# Surrogate-model predictions for known or invented materials

With ML-DFT-r2SCAN, we obtain for Mn2Co3 [R-3m] a highest spin moment in any atom-centred sphere of 3.4 μ_B. With ML-DFT-r2SCAN, we obtain for LaMn4Sn2 [P42/mnm] a highest spin moment in any atom-centred sphere of 4.0 μ_B. Calculations on RaInIrO6 [P312] with ML-DFT-r2SCAN yield a highest spin moment in any atom-centred sphere of 0.7 μ_B. With ML-DFT-r2SCAN, we obtain for Fe3Ti5N8 [C2/m] a highest spin moment in any atom-centred sphere of 3.1 μ_B.